a-Al$_{2}$O$_{3}$ with a PdAu metal gate
functional: ML-r²SCAN
remark: a learned potential made the glass; this method failed a lab check
EWF: 5.15 eV